Machine-learning estimates, not calculations

{"compound": "R-3m Pt2Te3(0001) on P63/mmc ScTe(10-13)", "method": "surrogate r2SCAN+rVV10", "work of separation (WoS) [J/m²]": 1.22}
{"compound": "P63/m Nb3S4(11-20) on Pm-3m CoGa(110)", "method": "surrogate r2SCAN+rVV10", "work of separation (WoS) [J/m²]": 1.2}
{"compound": "SrCO3 (101) [Pnma]/LiOH (001) [P4/nmm]", "method": "surrogate r2SCAN+rVV10", "work of separation (WoS) [J/m²]": 0.44}
{"compound": "HfB2 (10-11) [P6/mmm]/VN (100) [Fm-3m]", "method": "surrogate r2SCAN+rVV10", "work of separation (WoS) [J/m²]": 2.91}
{"compound": "BP (100) [F-43m]/ZnF2 (110) [P4_2/mnm]", "method": "surrogate r2SCAN+rVV10", "work of separation (WoS) [J/m²]": 1.23}
{"compound": "Fd-3m YIr2(100) on I-42d ZnGeP2(100)", "method": "surrogate r2SCAN+rVV10", "remark": "this method failed a lab check: work of separation", "work of separation (WoS) [J/m²]": 3.61}
{"compound": "GeO2 (100) [P4_2/mnm]/RuAs2 (101) [Pnnm]", "method": "surrogate r2SCAN+rVV10", "work of separation (WoS) [J/m²]": 1.03}
{"compound": "Ta3N5 (110) [Cmcm]/AlGaN2 (100) [Pmc2_1] [wurtzite (11-20)]", "method": "surrogate r2SCAN+rVV10", "work of separation (WoS) [J/m²]": 2.01}
{"compound": "ScNi2 (111) [Fd-3m]/Si2CN4 (100) [Aea2]", "method": "surrogate r2SCAN+rVV10", "remark": "this method failed a lab check: work of separation", "work of separation (WoS) [J/m²]": 2.05}
{"compound": "ScB12 (100) [Fm-3m]/PrCd (110) [Pm-3m]", "method": "surrogate r2SCAN+rVV10", "work of separation (WoS) [J/m²]": 2.8}
{"compound": "ReO3 (110) (rhenium trioxide type)/Cu3Au (111) interface", "method": "surrogate r2SCAN+rVV10", "remark": "this method has passed no lab check, and failed one on pairs that react", "interfacial cleavage energy [J/m²]": 0.84}
{"compound": "Fm-3m Mg2Si(111) on R-3 ZnGeO3(0001)", "method": "surrogate r2SCAN+rVV10", "work of separation (WoS) [J/m²]": 1.53}